Learned estimates of DFT results for possibly hypothetical materials.

With ML-r2SCAN, we obtain for LuLa2Na3Rb4Cs2H18 (space group I4/m) a predicted energy band gap of 3.06 eV.
With ML-HSE06, we obtain for K4CdBiAs (space group Pc) a predicted energy band gap of 0.93 eV.
Calculations on ZnPr2SrO5 (space group I4/mcm) with ML-HSE06 yield an optical dielectric constant of 4.09.
With ML-RPBE, we obtain for the (101) VCuN2 surface (space group I-42d) an energy of oxygen adsorption with the revised Perdew–Burke–Ernzerhof (RPBE) functional of 0.43 eV.
Calculations on RhGa2Al3Ti3Y5 (space group I-4) with ML-r2SCAN yield a heat of formation of -0.52 eV atom⁻¹.
Calculations on amorphous Ga–Ge–Se (20 at.% Ga, 34 at.% Ge and 46 at.% Se) with ML-r2SCAN with HSE06's shift (remark: a learned potential made the glass; this method failed a lab check) yield a predicted Tauc gap of 0.86 eV.
Calculations on the (110) surface of SrCaSn6 (space group P4/mmm) with ML-r2SCAN yield a γ_surf of 0.49 J m-2.
With ML-r2SCAN, we obtain for LaNaSiS4 (space group C2/c) an ion-clamped dielectric constant (r²SCAN) of 4.65.